non-crystalline W0.5Nb0.4B0.1O2.65 / ML-r2SCAN+rVV10 (remark: a learned potential made the glass) / density 4.49 g/cm³